Estimates, from a fitted model

# ML-estimated band-gap energy [eV]; ML-estimated θ_D [K]; ML-estimated bulk modulus [GPa]; ML-estimated shear modulus [GPa]; ML-estimated volume per atom [Å³/atom]
Rb₂BaGe₂Se₈Pt: 1.72 160 21.0 11.5 30
Sr7Bi3O9F5: 3.40 290 65 31.6 17.1
Gd0.8La0.2MnO3: 1.32 450 163 74 11.8
CsAuBr₄: 1.90 97 10.7 4.68 36
AgNbCaO3.6S0.4: 2.76 350 100 42.0 14.1
Sr₀.₀₅Ca₂.₉₅SbBO₃: 2.81 380 58 36.3 18.3
ErH₃: 2.55 420 90 56 9.2
AgAu₂Se₃Br: 1.26 130 28.2 10.6 25
Bi₂Te₁.₉S₁.₁: 0.27 170 38.9 19.0 31
CdGa₆PtSe₁₁: 1.96 230 42.5 21.7 25
NdCoO₂: 1.28 350 125 52 13.3
Sr2GaSbO6: 4.03 510 172 88 12.1
Li₀.₉Na₀.₁Zr₂P₃O₁₂: 5.87 540 84 46.6 13.8
Rb2ZnSn3Te8: 1.14 130 16.0 9.4 37
BaTmKTe2Se: 2.33 180 30.9 18.4 34
Tl1.2Co0.8Mn2O7: 1.40 380 156 57 10.8
Ga₂Si₀.₀₈Ge₀.₉₂SnSe₆: 1.79 200 31.3 16.3 26
Ge₀.₉₃Sn₀.₀₇Se: 1.11 210 33.9 17.8 24
In₁.₂₆Cu₀.₇₄Se₂.₅: 1.01 200 39.0 19.0 26
CrFe₀.₉₉Al₀.₀₁Bi₂O₆: 2.07 340 114 54 12.4
Eu0.4Sr0.6S: 2.18 280 54 33.1 27
Sn0.95Hf0.05O2: 3.99 550 212 101 11.9
Cu₇SiO₅I: 2.19 250 83 22.9 13.9
IrAgPdSe₄: 0.44 170 72 20.0 21